PbZr0.25Sn0.75O3/Ba0.5Sr0.5TiO3 on BiScO3(001) was studied in an ML model of a dielectric-dependent hybrid + spin-orbit coupling (remark: this method failed a lab check), where its VBO (PbZr0.25Sn0.75O3 − Ba0.5Sr0.5TiO3) equals 0.3 eV.
LiCo2O4 (space group P2/m) was studied in ML-r2SCAN+U (remark: without LO-TO splitting), where its highest optical phonon frequency at Γ equals 636 cm^-1.
Within ML-r2SCAN+rVV10 with HSE06 band edges, cubic C (110)/cubic Y2S3 (110) is found to have a VBO (C − Y2S3) of 0.5 eV.
Yb2Zr9Si3 (space group I41md) was studied in ML-DFT (r2SCAN) (remark: without LO-TO splitting), where its highest optical phonon frequency at Γ equals 293 cm^-1.
Within ML-DFT (r2SCAN), ZrTi3V16Ni4 (space group P4mm) is found to have a plasma energy of 2.7 eV.
cubic CaO (100) with a cubic CsF (100) overlayer was studied in ML-r2SCAN+rVV10 (remark: this method failed a lab check), where its work per unit area to separate the interface into two free surfaces equals 0.4 J m-2.
alpha-Ge3N4 was studied in ML-DFT (r2SCAN), where its predicted band-gap energy equals 2.7 eV.
Within ML-r2SCAN with HSE06 band edges, Co on Zn's site in Zn2SiO4 (space group I-42d) (in the growth that favours it most) (remark: further charges may be stable) is found to have a defect formation energy at mid-gap of 0.2 eV.
Within ML-DFT (r2SCAN), Cr in dilute solid solution in Ga (space group I41/amd) is found to have an enthalpy of solution from the pure element of 0.3 eV.
Within ML-DFT (r2SCAN), the a-SiO2/a-HfO2 heterostructure with a ternary oxide interlayer of 75 cation% Sc and 25 cation% Tl (remark: a learned potential made the glass; this method failed a lab check; the HfO2 is largely crystalline) is found to have a ΔVt of -0.40 V.
Ca2GeAu6 (space group P-3m1) was studied in ML-DFT (r2SCAN), where its G-modulus equals 15 GPa.
The Si–Nb antisite pair in Nb3SiC (space group Cmcm) (charge: 0) was studied in ML-DFT (r2SCAN), where its energy cost of swapping two nearby atoms equals 5.4 eV.
Within ML-r2SCAN+rVV10, B1 MgO (100) with a tetragonal Nb5Te4 (110) overlayer (remark: this method failed a lab check) is found to have a work per unit area to separate the interface into two free surfaces of 0.4 J m-2.
Within ML-r2SCAN+rVV10, a (102) slab of HgSn2Br5 (space group I4/mcm) (from the bulk band edges) is found to have a VBM depth below vacuum of 6.2 eV.
Within ML-r2SCAN+rVV10, non-crystalline (Lu2O3)0.438(HfO2)0.462(Ga2O3)0.1 (remark: a learned potential made the glass) is found to have a Young's modulus of elasticity of 126 GPa.
Within ML-r2SCAN with HSE06 band edges, ErAu on 6H-SiC(000-1) (remark: this method failed a lab check; 4f levels left out) is found to have an E_c − E_F at the interface of 1.6 eV.